glassy Al0.62P0.38O0.83N0.7 by ML-r2SCAN+rVV10 (remark: a learned potential made the glass) → Young's modulus of elasticity 170 GPa
copper containing dissolved gold at 900 kelvin by ML-DFT (r2SCAN) → grain-boundary segregation free energy ΔG_seg -0.3 eV
Pd16S7(110) on an AgGaTe2(110) substrate by ML-r2SCAN+rVV10 with HSE06 band edges (remark: this method failed a lab check) → E_c − E_F at the interface 0.6 eV
NbGe2 on SiGe(001) by ML-r2SCAN with HSE06 band edges (remark: this method failed a lab check) → E_c − E_F at the interface 0.7 eV
fcc copper, isolated Mg impurity by ML-DFT (r2SCAN) → enthalpy of solution from the pure element 0.1 eV
CaScAu2 (P4/mmm) by ML-DFT (r2SCAN) → modulus of rigidity 31 GPa
TbScN2 (R-3m), (10-14)-oriented surface by ML-DFT (r2SCAN) (remark: 4f levels left out) → ionization potential 3.4 eV
Au5Zn2Bi (I4/mmm), (116) surface by ML-DFT (r2SCAN) → γ_surf 0.6 J/m^2
ZnSe (zinc selenide) (P63mc), Y atom occupying a Zn lattice site (Y_Zn) by ML-r2SCAN with HSE06 band edges (remark: further charges may be stable) → charge-state transition level (0/+) referenced to the VBM 2.4 eV
In6TeO12 (R-3), (21-34)-oriented surface, from the bulk band edges by ML-hybrid DFT (HSE06) → ionization potential 7.7 eV
C17H16N4O2 (P-1) by ML-r2SCAN+rVV10 → bulk modulus B_0 13 GPa
Rh12GaB6 (Im-3), (310) surface by ML-RPBE → ΔE_OOH* (RPBE) 3.0 eV
amorphous Al47Si44La9 oxide by ML-r2SCAN+rVV10 (remark: a learned potential made the glass) → mass density ρ_m 3.1 g/cm3
SrNTe (P21/c) by ML-r2SCAN+rVV10 → effective mass of electrons 1.4 m₀
HfZr2TaN4 (Pm) by ML-DFT (r2SCAN) → estimated energy band gap 0.0 eV
ZrOsP (P-62m), (20-21)-oriented surface by ML-r2SCAN+rVV10 → work function Φ 4.1 eV
K2LiScMn4F14 (Ibam) by ML-r2SCAN+U → m_h* 20 m₀
YIr3Cu2 (P6/mmm), (30-31) surface by ML-DFT (r2SCAN) → work function Φ 4.4 eV
Sr2Mg2As2Se (R-3m), As and Sr on each other's sites, charge: 0 by ML-DFT (r2SCAN) → formation energy of a pair of neighbouring anti-site defects 6.7 eV
KYbMo2O8 (Pbcn) by ML-DFT (r2SCAN) → ε_inf 3.5
F-terminated diamond(100)/Ti5Ge3 interface by ML-r2SCAN with HSE06 band edges (remark: this method failed a lab check) → E_c − E_F at the interface 0.6 eV
KBrO3(11-20)/CaMg2As2(10-11) heterojunction, coincidence cell 2 by ML-r2SCAN+rVV10 with HSE06 band edges → ΔE_v (KBrO3 relative to CaMg2As2) -3.9 eV
TiN(001)–scheelite-type LiYF4(101) interface by ML-r2SCAN+rVV10 with HSE06 band edges → E_c − E_F at the interface 2.6 eV
beta-silver orthovanadate, (110)-oriented surface by ML-RPBE → E_ad of H using RPBE -0.1 eV
Cs2LiCoH6 (R-3m) by ML-r2SCAN+rVV10 → modulus of rigidity 13 GPa
glassy Ge12Sb20Se68 (at.%) by ML-r2SCAN with HSE06's shift (remark: a learned potential made the glass; this method failed a lab check) → estimated E_Tauc 1.5 eV
MgO (magnesium oxide) (P63mc), (10-10)-oriented surface by ML-r2SCAN+rVV10 → ionization potential 5.6 eV
GdNbO3 (Pc) by ML-hybrid DFT (HSE06) → ε_inf 6.7
MgSe (magnesium selenide) (P63mc), Se antisite on the Mg site (Se_Mg) by ML-hybrid DFT (HSE06) (remark: further charges may be stable) → charge-state transition level (-/0) referenced to the VBM 2.4 eV
Bi2TeO5(100) with a cubic CuI(110) overlayer by ML-r2SCAN+rVV10 (remark: this method failed a lab check) → interfacial work of separation 0.3 J/m^2
Nd6NpO12 (R-3), (21-31)-oriented surface by ML-DFT (r2SCAN) → γ_surf 0.9 J/m^2
YTa6Te8 (R-3), neutral missing Y atom (v_Y), Y-rich chemical potentials by ML-r2SCAN+rVV10 → formation energy E_f 2.4 eV